Estimates, from a fitted model

# ML-estimated static dielectric constant; ML-estimated nanoindentation hardness [GPa]; ML-estimated formation energy [eV/atom]; ML-estimated Debye characteristic temperature [K]; ML-estimated high-frequency dielectric constant
Ag4As2O7 9.2 1.94 -0.90 197 3.7
AgP$_{0.5}$Nb$_{0.5}$O$_{3}$ 21.8 4.22 -1.96 292 4.1
orthorhombic Li$_{3}$CuTe$_{2}$ [Ibam, no. 72] 10.7 1.85 -0.90 254 6.2
monoclinic AlH$_{12}$Br$_{3}$O$_{6}$ [P2/c, no. 13] 5.3 0.78 -1.21 266 2.5
triclinic Ba$_{2}$F$_{18}$Sr$_{7}$ [P$\bar{1}$, no. 2] 7.1 1.57 -4.21 345 2.1
Ir$_{2}$PbO$_{6}$ 23.9 7.2 -0.88 300 18
tetragonal Sr$_{2}$Co$_{0.97}$Cu$_{0.03}$Ge$_{2}$O$_{7}$ [P$\bar{4}$2$_{1}$m, no. 113] 9.1 5.2 -2.41 383 2.9
AgTa$_{0.25}$Nb$_{0.75}$O$_{3}$ 249 5.4 -2.10 371 6.0